Estimates, from a fitted model

# ML-estimated mean atomic volume [Å³]; ML-estimated formation energy [eV/atom]
KPuBi2Se7 = 28.6, -0.81
UNa$_3$O$_2$F$_5$ = 13.97, -3.15
La$_{20.94}$U$_{0.06}$Mn$_8$Bi$_7$C$_{12}$ = 24.0, -0.62
Li$_4$Mo$_3$S$_{20}$U$_3$ = 22.7, -1.06
AmMn6As5 = 17.78, -0.53
CrURb$_2$Br$_2$O$_{12}$ = 17.31, -1.41
Pu$_2$Ge$_3$ = 20.8, -0.65
Mg0.92Th0.1Ga1.9O4 = 10.48, -2.60
ThGePt = 21.8, -1.16
ZnP$_2$U$_{12}$O$_7$ = 17.45, -1.92
U$_3$Cs$_6$Sb$_2$P$_8$Se$_{32}$ = 31.6, -0.75